Estimates, from a fitted model

# ML-estimated electronic permittivity; ML-estimated thermal conductivity κ [W/mK]
F7Mg2N: 1.83 2.0
Mo0.93Co0.07S2 (P63/mmc): 13.0 47
Rb9InP4: 5.5 0.66
La4SeN2O2: 5.8 2.3
Sr3Nb3N7 (P2/c, No. 13): 7.7 3.7
RbHo(MoO4)2: 3.49 2.4
K3Ca6Al4C6N17: 3.52 3.8
Ti2ZnSe5: 11.8 1.2